Estimated by a model fitted to DFT

| Crystal | Theory | Work of separation [J/m²] |
|---|---|---|
| cubic Ni(100)/tetragonal Cr5B3(001) | ML-predicted r²SCAN+rVV10 | 6.04 |
| cubic HfRu(100)/cubic NbN(100) | ML-predicted r²SCAN+rVV10 | 5.09 |